Surrogate-model predictions

Q: What does ML-predicted HSE06 give for the first-neighbour pair formed by a single Te atom replacing Ge and the C_Ge substitutional defect in germanium?
A: The binding energy (Fermi level at the valence band's top) is -0.21 eV.

Q: What does ML-predicted HSE06 give for the P_Si-V_C complex in 4H-SiC?
A: The binding energy (attraction positive) for P_Si(+1) + v_C(-1) → P_Si–v_C(0) is 1.98 eV.

Q: What does ML-HSE06 give for substitutional Hf on the W site immediately neighbouring the Al_W substitutional defect in bulk 2H-WSe2?
A: The binding energy associated with Al_W(0) + Hf_W(0) → Al_W–Hf_W(0) is 0.48 eV.

Q: What does ML-estimated HSE06 give for the Be_Hf substitutional defect as a nearest neighbour of Mo at a site normally held by Hf in monoclinic HfO2 (remark: shallow levels aren't counted)?
A: The energy of the +2/0 transition above the valence band top is 0.95 eV.

Q: What does ML-estimated HSE06 give for substitutional titanium on the zirconium sublattice next to titanium in place of one zirconium atom in monoclinic ZrO2 (remark: shallow levels aren't counted)?
A: The +1/0 charge-state transition energy above the VBM is 0.45 eV.

Q: What does surrogate HSE06 give for Ge at a La site next to Ti replacing a La atom in hexagonal La2O3?
A: The fixed-charge binding energy (q = -1) is 0.33 eV.

Task: estimate the surrogate HSE06 result for N replacing a Si atom paired with Pd at a Si site in c-Si.
Answer: binding energy with the Fermi level at mid-gap 1.55 eV

Task: estimate the ML-predicted HSE06 result for the N_O substitutional defect in the first coordination shell of the C-on-O substitution in monoclinic Ga2O3.
Answer: binding energy for E_F pinned at the host's own trapped hole's level -1.94 eV

Task: estimate the estimated HSE06 result for one Fe atom in an interstitial position next to the As_N substitutional defect in alpha-GaN (remark: shallow levels aren't counted).
Answer: ε(+1/0) referenced to the valence band edge 2.67 eV

Task: estimate the estimated HSE06 result for the Sb-on-C substitution paired with B on the C sublattice at nearest-neighbour distance in diamond.
Answer: binding energy associated with B_C(-1) + Sb_C(+1) → B_C–Sb_C(0) 0.92 eV

Task: estimate the estimated HSE06 result for Mg on Zr's site next to Zr on Si's site in zircon-type ZrSiO4 (remark: shallow levels aren't counted).
Answer: +1/0 thermodynamic level (from VBM) 0.62 eV

Q: What does ML-predicted HSE06 give for Al on Sr's site next to Be on Sr's site in tetragonal SrTiO3 (remark: shallow levels aren't counted)?
A: The position of the +2/+1 level above the VBM is 0.44 eV.

Q: What does ML-r2SCAN give for Ti_int(0) in zinc-blende InP?
A: The energy barrier for diffusion (excluding formation) is 1.12 eV.

Q: What does ML-predicted HSE06 give for Br migration by the interstitial mechanism in GaSb in F-43m (zinc-blende, charge +1)?
A: The migration barrier is 1.13 eV.

Q: What does ML-predicted r2SCAN give for Pd_i in the +2 charge state in AlN (wurtzite)?
A: The migration barrier is 1.51 eV.

Q: What does surrogate HSE06 give for a nearest-neighbor pair of arsenic substituting for tellurium and substitutional silver on the cadmium sublattice in zinc-blende CdTe?
A: The binding energy, neutral complex from neutral partners is 0.64 eV.